A fitted model's guesses for possibly hypothetical materials (not calculations):

compound, symmetry, system, theory, remark, result
TiP/CdSe(0001) interface, -, -, ML-r²SCAN with HSE06 band edges, this method failed a lab check, n-type barrier height -0.31 eV
Ta(110) on top of sinoite-type Si₂N₂O(110), -, -, ML-r²SCAN+rVV10 with HSE06 band edges, -, n-type barrier height 3.62 eV
RhAuBa₂, #99, -, ML-r²SCAN, -, estimated band gap 0.00 eV
amorphous Zr59Hf20Al21 oxide, -, -, ML-r²SCAN+rVV10, a learned potential made the glass, Young's modulus E 145 GPa
Zr₆ON₂, #58, -, ML-r²SCAN, -, modulus of rigidity 93 GPa
TiCu/ZnTe(001) interface, -, -, ML-r²SCAN with HSE06 band edges, this method failed a lab check, n-type barrier height 1.14 eV
Ca3Nb2O8, R-3m, -, ML-GW (G₀W₀@r²SCAN), -, estimated band gap 6.68 eV
BaMg3Ge, P4/nmm, (001) surface, ML-r²SCAN, -, surface energy per unit area 0.42 J/m2